Estimated by a model fitted to DFT

Crystal  Theory  Remark  Result
film of NdCd(110) on Cu3Sn(100)  ML-estimated r2SCAN+rVV10  -  work per unit area to separate the interface into two free surfaces 2.1 J/m2
Cmce P(010) on Pnma TlAgTe(001)  ML-estimated r2SCAN+rVV10  -  work per unit area to separate the interface into two free surfaces 0.3 J/m2
film of BaMoO3(100) on AgCuS(010)  ML-estimated r2SCAN+rVV10  this method failed a lab check: work of separation  work per unit area to separate the interface into two free surfaces 1 J/m2
Ir(001)/Ca-terminated CaZrO3(010) (orthorhombic perovskite structure)  ML-estimated r2SCAN+rVV10  this method failed a lab check: a work of adhesion's change between two substrates  reversible work per unit area to separate the interface into two free surfaces 1.5 J/m2
Fm-3m CaS(100) on Pa-3 MgTe2(110)  ML-estimated r2SCAN+rVV10  -  work per unit area to separate the interface into two free surfaces 0.4 J/m2
film of Si2N2O(010) on Ca2Ge(100)  ML-estimated r2SCAN+rVV10  -  work per unit area to separate the interface into two free surfaces 2.5 J/m2
P6/mmm YCo5(0001) on P-3m1 HfS2(0001)  ML-estimated r2SCAN+rVV10  this method failed a lab check: work of separation  work per unit area to separate the interface into two free surfaces 1.6 J/m2
Pm-3m Pd3Sn(111) on P-3m1 MgI2(0001)  ML-estimated r2SCAN+rVV10  this method failed a lab check: work of separation  work per unit area to separate the interface into two free surfaces 0.4 J/m2
film of Au(100) on LaH2(110)  ML-estimated r2SCAN+rVV10  -  work per unit area to separate the interface into two free surfaces 2 J/m2
Rh(111)/HfSi(111) (FeB structure)  ML-estimated r2SCAN+rVV10  this method has passed no lab check, and failed one on pairs that react  reversible work per unit area to separate the interface into two free surfaces 4.7 J/m2
film of BaSnF6(01-12) on K2Te(111)  ML-estimated r2SCAN+rVV10  -  work per unit area to separate the interface into two free surfaces 0.3 J/m2
film of KPrTe2(10-14) on NaF(100)  ML-estimated r2SCAN+rVV10  -  work per unit area to separate the interface into two free surfaces 0.3 J/m2
film of ScB12(111) on Be(0001)  ML-estimated r2SCAN+rVV10  -  work per unit area to separate the interface into two free surfaces 4.4 J/m2
film of ZrS(001) on CuBS2(101)  ML-estimated r2SCAN+rVV10  this method failed a lab check: work of separation  work per unit area to separate the interface into two free surfaces 0.6 J/m2
film of RuAl(111) on ScTe(10-13)  ML-estimated r2SCAN+rVV10  -  work per unit area to separate the interface into two free surfaces 3.8 J/m2
film of Pt(111) on NiSb(0001)  ML-estimated r2SCAN+rVV10  -  work per unit area to separate the interface into two free surfaces 3.8 J/m2
film of Zr(10-10) on Zr3AlN(010)  ML-estimated r2SCAN+rVV10  -  work per unit area to separate the interface into two free surfaces 3.6 J/m2
film of YIr2(100) on Ni3S2(01-12)  ML-estimated r2SCAN+rVV10  -  work per unit area to separate the interface into two free surfaces 3.3 J/m2
film of SrHg(100) on GaAs(100)  ML-estimated r2SCAN+rVV10  this method failed a lab check: work of separation  work per unit area to separate the interface into two free surfaces 2.3 J/m2
film of In(101) on AgAlS2(103)  ML-estimated r2SCAN+rVV10  this method failed a lab check: work of separation  work per unit area to separate the interface into two free surfaces 0.7 J/m2
film of PrPt2(110) on NbGa3(001)  ML-estimated r2SCAN+rVV10  -  work per unit area to separate the interface into two free surfaces 3.1 J/m2
film of Pb(111) on CaMg2Sb2(0001)  ML-estimated r2SCAN+rVV10  this method failed a lab check: work of separation  work per unit area to separate the interface into two free surfaces 0.7 J/m2
Pnma IrGe(001) on P63/mmc Ta2AlC(0001)  ML-estimated r2SCAN+rVV10  -  work per unit area to separate the interface into two free surfaces 4.5 J/m2
film of YIr2(110) on GdGaO3(001)  ML-estimated r2SCAN+rVV10  this method failed a lab check: work of separation  work per unit area to separate the interface into two free surfaces 2.2 J/m2
film of ErMg(100) on BiTi8O7(010)  ML-estimated r2SCAN+rVV10  -  work per unit area to separate the interface into two free surfaces 2.5 J/m2
film of Ca4Sb2O(001) on Ba2ZnAs2(010)  ML-estimated r2SCAN+rVV10  -  work per unit area to separate the interface into two free surfaces 0.9 J/m2
film of AlB2(0001) on MoSi2(101)  ML-estimated r2SCAN+rVV10  -  work per unit area to separate the interface into two free surfaces 2.8 J/m2
Fm-3m YB12(110) on Pnma YF3(010)  ML-estimated r2SCAN+rVV10  this method failed a lab check: work of separation  work per unit area to separate the interface into two free surfaces 0.6 J/m2
film of Y2C3(100) on Nb3Au(100)  ML-estimated r2SCAN+rVV10  -  work per unit area to separate the interface into two free surfaces 2.6 J/m2
Fd-3m LuRh2(100) on I4/mmm TiGa3(112)  ML-estimated r2SCAN+rVV10  -  work per unit area to separate the interface into two free surfaces 3.8 J/m2
film of YH2(110) on MgCl2(0001)  ML-estimated r2SCAN+rVV10  this method failed a lab check: work of separation  work per unit area to separate the interface into two free surfaces 0.5 J/m2
Pm-3m ThTe(100) on P6/mmm LaZn5(0001)  ML-estimated r2SCAN+rVV10  -  work per unit area to separate the interface into two free surfaces 2.8 J/m2